| Crystal | Functional | Remark | VBO (Si0.4375Ge0.5625 − GaAs0.0625P0.75Sb0.1875) [eV] |
|---|---|---|---|
| Si0.4375Ge0.5625/GaAs0.0625P0.75Sb0.1875 on Si0.875Sn0.125(110) | ML-HSE06 with spin–orbit coupling | this method failed a lab check | 0.24 |